Estimates, from a fitted model

For each compound: ML-estimated a lattice parameter [ångströms]; ML-estimated thermal conductivity [W/(m K)]
Mn$_3$Cu$_{0.55}$Zn$_{0.45}$N$_{0.95}$ (Pm$\bar{3}$m) = 3.94, 10.9
Cl$_5$Y (P6/mmm) = 8.9, 1.32
Zn0.52Mg0.48Se (P63mc) = 4.15, 4.58
Hf1.51Mo0.49P (P-62m) = 6.8, 12.5
Pd$_2$MnSb$_{0.33}$Fe$_{0.67}$ (Fm$\bar{3}$m) = 5.17, 16.8
Fe$_4$Ge$_2$S$_3$O$_7$ (I4$_1$/amd) = 6.8, 3.91
Na$_3$YTe$_2$O$_9$ (P6$_3$/mmc) = 6.6, 2.27
K$_{1.9}$Li$_{1.1}$SiF$_7$ (P4/mbm) = 8.0, 1.41
SC$_2$ (P4$_2$/mbc) = 6.7, 13.3
Mn(BPd)2 (P4/nmm) = 5.20, 18.1
antiperovskite Li$_3$ClO = 3.83, 4.39
MgZnSi$_2$As$_4$ (I$\bar{4}$) = 5.72, 8.3
trigonal TmH$_3$ = 6.02, 6.9
Sr$_2$HN (R$\bar{3}$m) = 5.28, 2.75
GdNi$_9$Si$_4$ (I4/mcm) = 8.1, 12.5
BaLi$_{8.95}$Cs$_{0.05}$B$_{15}$CO$_{30}$ (P$\bar{3}$1c) = 9.8, 2.47